Approximate values from a learned model for real and hypothetical materials (not calculations).

We ran ML-r2SCAN+rVV10 with HSE06 band edges on Pmmn Cu3Sn(100) on Fd-3m ZnCr2O4(110) (remark: this method failed a lab check) and found that its hole barrier is 2.2 eV.

When Zn3Cs2Te4 (Ibam) is calculated with ML-r2SCAN and r2SCAN+rVV10, the highest polar longitudinal frequency is 204 cm-1.

We ran ML-r2SCAN with spin–orbit coupling on Nb2VMg2O8 (P-1) and found that its valence spin splitting coefficient α is 0.000 eV Å.

When TiAg2MnZr2O8 (P-3) is calculated with ML-HSE06, the birefringence is 0.06.

We ran ML-r2SCAN on Re2LuBa4S12 (R-3m) and found that its mean field temperature is 145 K.

When ordered Fe2Ga0.5Al2.5 (P4/mmm) is calculated with ML-r2SCAN, the elastic constant (C66) is 105 GPa.

We ran ML-r2SCAN on InY27Si3Te12S11 (Cm) and found that its interband ε2 (2 eV) is 7.

We ran ML-r2SCAN+rVV10 shifted to the HSE06 gap on Cs3As2Cl9 (P-3m1) and found that its refractive index at 589 nm (along c) is 2.2.

When NdCu14SiPd3 (P1) is calculated with ML-r2SCAN, the states at Fermi level with spin-orbit coupling is 0.35 per eV per atom.

When ZnCaOTe (P63mc) is calculated with ML-r2SCAN+rVV10, the widest phonon gap is 112 cm-1.

When In0.25Al0.75As/In0.6875Ga0.3125P on InP(001) is calculated with ML-HSE06 with spin–orbit coupling, the estimated first layer's gap is 1.8 eV.

We ran ML-r2SCAN on Fe11Al11Hf4 (Cm) and found that its permittivity at 633 nm (ε1) is 1.